Estimated by a model fitted to DFT

[ML-estimated r2SCAN+rVV10] C2/m NbSb2(20-1) on P-421c Pd4Se(110): work of separation = 2.87 J/m²
[ML-estimated r2SCAN+rVV10] hexagonal Nb5N6(0001)/cubic MgAu(110): work of separation = 2.04 J/m²
[ML-estimated r2SCAN+rVV10] hexagonal ZrNi3(10-10)/orthorhombic PtO2(110) (remark: this method failed a lab check: work of separation): work of separation = 4.02 J/m²
[ML-estimated r2SCAN+rVV10] cubic ScS(100)/rhombohedral Ge4As2Te7(0001) (remark: this method failed a lab check: work of separation): work of separation = 0.77 J/m²
[ML-estimated r2SCAN+rVV10] orthorhombic OsP2(101)/cubic SnF3(100): work of separation = 0.72 J/m²
[ML-estimated r2SCAN+rVV10] cubic Pd13Te3(111)/α-W(110): work of separation = 4.45 J/m²
[ML-estimated r2SCAN+rVV10] orthorhombic LaOS(110)/orthorhombic CuSbS2(001): work of separation = 0.9 J/m²
[ML-estimated r2SCAN+rVV10] cubic V3Sb(100)/tetragonal Ta4N5(001): work of separation = 3.21 J/m²
[ML-estimated r2SCAN+rVV10] P63/mmc Tl(0001) on P4/mmm BaNb4O6(001): work of separation = 0.85 J/m²
[ML-estimated r2SCAN+rVV10] P213 PtAl(110) on P-3m1 Ba3MgNb2O9(11-20) (remark: this method failed a lab check: work of separation): work of separation = 1.56 J/m²
[ML-estimated r2SCAN+rVV10] trigonal Sc2C(0001)/trigonal CaMg2As2(0001) (remark: this method failed a lab check: work of separation): work of separation = 1.36 J/m²
[ML-estimated r2SCAN+rVV10] P4/mmm NbIr(101) on R-3m Sb2Te2Se(0001) (remark: this method failed a lab check: work of separation): work of separation = 1.26 J/m²